Estimates for ideal, clean interfaces

ML-estimated r2SCAN+rVV10 predicts that Cu₃TaSe₄ (100) with a Mo₂B (211) overlayer (remark: this method failed a lab check: work of separation) has a W_sep of 1.65 J/m². ML-estimated r2SCAN+rVV10 gives GeS (100) with a FeNi₃ (100) overlayer (remark: this method failed a lab check: work of separation) a W_sep of 2.2 J/m². ML-estimated r2SCAN+rVV10 gives Hf (101̄0) with a TiB₂ (0001) overlayer a W_sep of 7.45 J/m². ML-estimated r2SCAN+rVV10 predicts that P63/mmc Ti3Al(10-10) on I4/mmm In(110) has a W_sep of 2.68 J/m². ML-estimated r2SCAN+rVV10 gives La(001) on Mg-ended KMgF3(001) (cubic perovskite structure) (remark: this method failed a lab check: a work of adhesion's change between two substrates) a W_sep of 0.53 J/m². ML-estimated r2SCAN+rVV10 gives P63/mcm Hf5Si3(10-10) on Pbam Ca2SnO4(101) (remark: this method failed a lab check: work of separation) a W_sep of 2.34 J/m². ML-estimated r2SCAN+rVV10 predicts that Hf₅Al₃N (0001) with a ZrGe (001) overlayer has a W_sep of 3.23 J/m². ML-estimated r2SCAN+rVV10 gives SrCaGe (100) with a ZnTe (110) overlayer a W_sep of 0.84 J/m². ML-estimated r2SCAN+rVV10 predicts that Tm (0001) with a CuAl (112̄) overlayer has a W_sep of 3.1 J/m². ML-estimated r2SCAN+rVV10 predicts that PbTi₃O₇ (100) with a ZrSe₃ (001) overlayer has a W_sep of 0.29 J/m². ML-estimated r2SCAN+rVV10 predicts that CaMoO₄ (101) with a MnTe (101̄2) overlayer has a W_sep of 0.59 J/m². ML-estimated r2SCAN+rVV10 gives rhombohedral Ga₂O₃ (101̄1) with a CoB (001) overlayer (remark: this method failed a lab check: work of separation) a W_sep of 2.24 J/m².